Estimates, from a fitted model

For each compound: ML-estimated band-gap energy [eV]; ML-estimated formation energy [eV atom⁻¹]; ML-estimated bulk modulus [GPa]; ML-estimated elastic modulus E [GPa]
CsPb0.86Sn0.14I3: 1.58 -1.1 12.9 18
Si₀.₉₆P₀.₀₄O₂ (I4₁/amd): 7.58 -3.1 81 140
Sr0.92Ba0.08LiPSe4: 2.62 -1.1 28.8 35
Na₀.₉K₀.₁AlP₂S₆: 3.34 -0.8 22.8 32
Ir₆In₃₂S₂₀.₁₆O₀.₈₄: 1.35 -0.58 64 73
BaK₄(BO₃)₂: 4.81 -2.5 42.2 42
Sn₀.₀₆Pb₀.₈₅Te₀.₁₅Se₀.₉₄: 0.28 -0.45 43.6 54
RbCdSiO₃F: 5.06 -2.6 72 80